Estimated by a model fitted to DFT

formula, space group, case, method, remark, result
monoclinic HfO2, P21/c, single F interstitial and the La_Hf substitutional defect on neighbouring sites, estimated HSE06, shallow levels aren't counted, E(+1/0) − E_VBM 0.41 eV
3C-SiC, -, "Al at a Si site next to an extra, interstitial O atom", ML-estimated HSE06, -, charge-conserving binding energy for Al_Si(-1) + O_i(0) → Al_Si–O_i(-1) 0.09 eV